Surrogate-model predictions

cubic Pd₁₃Te₃ (100)/B2 TiTc (100) interface by ML-predicted r2SCAN+rVV10 => work of separation 4.88 J/m²
tetragonal PdHg (110)/tetragonal TaTe₄ (100) interface by ML-predicted r2SCAN+rVV10 => work of separation 0.92 J/m²
tetragonal LuVO₄ (110)/rhombohedral RbTmO₂ (0001) interface by ML-predicted r2SCAN+rVV10 => work of separation 0.37 J/m²
TiSi-terminated Ti₅Si₃ (101̄1) covered by Nb (110) by ML-predicted r2SCAN+rVV10 (remark: this method has passed no lab check, and failed one on pairs that react) => work of separation 3.67 J/m²
tetragonal Ta₂Se (001)/tetragonal AgGaSe₂ (110) interface by ML-predicted r2SCAN+rVV10 (remark: this method failed a lab check: work of separation) => work of separation 0.35 J/m²
orthorhombic PtGe₂ (110)/cubic LaMg₂ (100) interface by ML-predicted r2SCAN+rVV10 => work of separation 2.84 J/m²
rock-salt InTe (110)/cubic SrTiO₃ (110) interface by ML-predicted r2SCAN+rVV10 (remark: this method failed a lab check: work of separation) => work of separation 0.51 J/m²
Pd-terminated PdCoO₂ (0001) covered by TiN (001) by ML-predicted r2SCAN+rVV10 (remark: this method has passed no lab check, and failed one on pairs that react) => work of separation 3.11 J/m²
Fm-3m Ag(100) on P63/mmc Sr(10-10) by ML-predicted r2SCAN+rVV10 => work of separation 1.54 J/m²
orthorhombic SrRuO₃ (100)/hexagonal Tc (0001) interface by ML-predicted r2SCAN+rVV10 => work of separation 2.68 J/m²
cubic ScAl₃ (100)/fcc Pt (100) interface by ML-predicted r2SCAN+rVV10 => work of separation 6.46 J/m²
tetragonal Ir₃Si (001)/tetragonal SrMoO₄ (001) interface by ML-predicted r2SCAN+rVV10 (remark: this method failed a lab check: work of separation) => work of separation 1.19 J/m²
α-AlAsO₄ (0001)/rhombohedral YOF (0001) interface by ML-predicted r2SCAN+rVV10 => work of separation 0.87 J/m²
fcc Ni (100)/cubic BAs (100) interface by ML-predicted r2SCAN+rVV10 (remark: this method failed a lab check: work of separation) => work of separation 4.01 J/m²
bcc Na (110)/hexagonal Ti₂GaC (0001) interface by ML-predicted r2SCAN+rVV10 => work of separation 1.33 J/m²
hexagonal HfB₂ (112̄0)/orthorhombic LiC (011) interface by ML-predicted r2SCAN+rVV10 (remark: this method failed a lab check: work of separation) => work of separation 1.95 J/m²
L12 VRh₃ (100)/hexagonal CaP (101̄0) interface by ML-predicted r2SCAN+rVV10 (remark: this method failed a lab check: work of separation) => work of separation 3.01 J/m²
Fm-3m RbBr(100) on Pnma SrH2(100) by ML-predicted r2SCAN+rVV10 => work of separation 0.24 J/m²
bcc Li (110)/bcc V (111) interface by ML-predicted r2SCAN+rVV10 => work of separation 2.05 J/m²
orthorhombic Gd₃NbO₇ (111)/loellingite FeAs₂ (010) interface by ML-predicted r2SCAN+rVV10 => work of separation 0.82 J/m²
R-3 BiI3(01-12) on P-421m BaSe3(100) by ML-predicted r2SCAN+rVV10 => work of separation 0.51 J/m²
R-3m PdCoO2(01-12) on P63/mmc Ti2InN(10-10) by ML-predicted r2SCAN+rVV10 => work of separation 2.16 J/m²
1T-PtTe₂ (0001)/α-MoGe₂ (001) interface by ML-predicted r2SCAN+rVV10 => work of separation 1.46 J/m²
fcc Pt (111)/cubic ErAuSn (110) interface by ML-predicted r2SCAN+rVV10 (remark: this method failed a lab check: work of separation) => work of separation 3.7 J/m²